Surrogate-model predictions

1. cadmium telluride (CdTe), Ru interstitial migration, q=+1: surrogate r²SCAN migration barrier 0.53 eV
2. baddeleyite-type HfO2, interstitial Cr atom complexed with an interstitial Li atom: ML-HSE (remark: shallow levels aren't counted) (5+/4+) transition level above the valence band 0.97 eV
3. h-BN [P63/mmc], Mg on B's site next to Se on N's site: surrogate HSE pairing energy for Mg(B) (q = -1) + Se(N) (q = +1) → (Mg(B)-Se(N)) (q = 0) (positive means attraction) 1.9 eV
4. zinc-blende SiGe [F-43m], interstitial Fe next to interstitial Mn, an ordered alloy: estimated HSE pairing energy for Fe(i) (q = 0) + Mn(i) (q = +1) → (Fe(i)-Mn(i)) (q = +1) (positive means attraction) 0.53 eV
5. monoclinic ZrO2 [No. 14], vacant O site complexed with an interstitial K atom: ML-predicted HSE pairing energy for EF = Ev + Eg/2 (positive means attraction) 0.03 eV
6. aluminum nitride (AlN), Hf at the Al position complexed with an interstitial Ni atom: ML-predicted HSE pairing energy for Hf(Al) (q = +1) + Ni(i) (q = +2) → (Hf(Al)-Ni(i)) (q = +3) (positive means attraction) -1.24 eV
7. bulk 2H-MoS2 [No. 194], Ru interstitial migration, q=+3: ML-estimated HSE migration barrier 1.36 eV
8. monoclinic hafnium zirconium oxide (HfZrO4) [No. 7], La at the Zr position complexed with Sb at the Zr position, ordered alloy structure: ML-estimated HSE pairing energy for La(Zr) (q = 0) + Sb(Zr) (q = +1) → (La(Zr)-Sb(Zr)) (q = +1) (positive means attraction) 0.19 eV
9. cubic BAs [No. 216], antisite As on the B sublattice complexed with Ga at the B position: ML-predicted HSE pairing energy for neutral pair from neutral constituents (positive means attraction) 0.05 eV
10. ZrSiO4 [I41/amd], Sb migration by the interstitial mechanism, zircon-type, charge +5: surrogate r²SCAN migration barrier 2.02 eV
11. Ge, N substitutional complexed with an interstitial F atom: estimated HSE (remark: shallow levels aren't counted) (0/2-) transition level above the valence band 0.75 eV
12. GaP [F-43m], F migration by the vacancy mechanism, zinc-blende, on P's site, paired with a vacancy of P, charge +3: estimated r²SCAN migration barrier 2.44 eV
13. AlAs [F-43m], Si migration by the vacancy mechanism, zinc-blende, on Al's site, paired with a vacancy of Al, charge -2: ML-estimated r²SCAN migration barrier 2.34 eV
14. 2H-WS2 [P63/mmc], Zn on W's site next to interstitial F: ML-estimated HSE pairing energy for Zn(W) (q = -2) + F(i) (q = -1) → (Zn(W)-F(i)) (q = -3) (positive means attraction) -0.74 eV
15. gallium nitride (GaN), Li at the Ga position complexed with an interstitial O atom: estimated HSE pairing energy for Li(Ga) (q = -1) + O(i) (q = 0) → (Li(Ga)-O(i)) (q = -1) (positive means attraction) 1.49 eV
16. zinc oxide (ZnO), Ta at the Zn position complexed with an interstitial Cu atom: ML-estimated HSE (remark: shallow levels aren't counted) (2+/1+) double donor level above the valence band 2.38 eV
17. α-quartz SiO2 [No. 154], Ag at the Si position complexed with N at the O position: ML-HSE (remark: shallow levels aren't counted) (0/1-) acceptor level above the valence band 2.48 eV
18. InGaZnO4 [P2/m], Ba on Zn's site next to Li on In's site, an ordered alloy: ML-HSE pairing energy for n-type limit, EF = Ec (positive means attraction) 0.41 eV
19. 3C-SiC [No. 216], O interstitial migration, q=-2: ML-estimated r²SCAN migration barrier 2.92 eV
20. cubic diamond (C), As substitutional complexed with an interstitial F atom: ML-predicted HSE pairing energy for n-type limit, EF = Ec (positive means attraction) 0.68 eV
21. bixbyite In2O3 [Ia-3], Li on In's site next to Mg on In's site: surrogate HSE pairing energy for neutral pair from neutral constituents (positive means attraction) 1.18 eV
22. zinc-blende GaSb [F-43m], Be on Ga's site next to interstitial Ni: surrogate HSE pairing energy for Be(Ga) (q = -1) + Ni(i) (q = 0) → (Be(Ga)-Ni(i)) (q = -1) (positive means attraction) 0.17 eV
23. diamond cubic Si [Fd-3m], interstitial Cl next to interstitial Co: ML-estimated HSE (remark: shallow levels aren't counted) (1+/0) donor level above the valence band 0.67 eV
24. ZnS [F-43m], As migration by the interstitial mechanism, zinc-blende, charge -1: surrogate HSE migration barrier 0.85 eV
25. beta-Ga2O3 [C2/m], Ca on Ga's site next to Te on O's site: ML-estimated HSE pairing energy for neutral pair from neutral constituents (positive means attraction) 1.4 eV
26. ZnTe [F-43m], Cl on Te's site next to Ta on Zn's site: estimated HSE pairing energy for Cl(Te) (q = -1) + Ta(Zn) (q = 0) → (Cl(Te)-Ta(Zn)) (q = -1) (positive means attraction) 0.75 eV
27. rutile GeO2 [No. 136], Ga at the Ge position complexed with an interstitial K atom: estimated HSE pairing energy for neutral pair from neutral constituents (positive means attraction) 4.05 eV
28. 2H-WSe2 [No. 194], Si at the W position complexed with an interstitial O atom: surrogate HSE pairing energy for Si(W) (q = -1) + O(i) (q = 0) → (Si(W)-O(i)) (q = -1) (positive means attraction) 0.51 eV
29. rutile SnO2, Cl at the O position complexed with Sc at the Sn position: ML-HSE pairing energy for Cl(O) (q = +1) + Sc(Sn) (q = -1) → (Cl(O)-Sc(Sn)) (q = 0) (positive means attraction) 0.86 eV
30. α-Al2O3 [No. 167], Li at the Al position complexed with Nb at the Al position: estimated HSE (remark: shallow levels aren't counted) (1-/2-) double acceptor level above the valence band 6.06 eV
31. alpha-CaF2, O at the F position complexed with Se at the F position: estimated HSE (remark: shallow levels aren't counted) (4+/3+) transition level above the valence band 0.68 eV
32. Pt, H interstitial migration: estimated r²SCAN migration barrier 0.63 eV